Q: What does ML-HSE06 give for Cu3Rb2Te4 (Ibam, no. 72)?
A: The estimated VBM–CBM gap is 0.00 eV.

Q: What does ML-r2SCAN give for CaSrSi2F12 (P-6, no. 174)?
A: The static dielectric constant is 6.15.

Q: What does ML-r2SCAN give for a-Cu52Zr48 (at.%) (remark: a learned potential made the glass)?
A: The formation energy per atom is -0.04 eV per atom.

Q: What does ML-PBEsol+U give for platinum(II) sulfate (P42/m, no. 84) (remark: without LO-TO splitting)?
A: The highest optical phonon frequency at Γ is 1119 cm⁻¹.

Task: estimate the ML-r2SCAN result for RaBON (R-3c, no. 167).
Answer: high-frequency dielectric constant ε∞ (r2SCAN) 3.64

Q: What does ML-HSE06 with spin–orbit coupling give for the junction between AlSb0.4375P0.5625 and InAs (substrate: GaAs(110)) (remark: this method failed a lab check)?
A: The conduction band offset Ec(InAs) − Ec(AlP0.5625Sb0.4375) is -0.44 eV.

Q: What does ML-r2SCAN+rVV10 give for the (100) surface of sodium antimonite (Cc, no. 9)?
A: The VBM depth below vacuum is 5.03 eV.

Task: estimate the ML-r2SCAN+rVV10 result for NaCeS2 (R-3m).
Answer: formation energy from the elements -2.10 eV per atom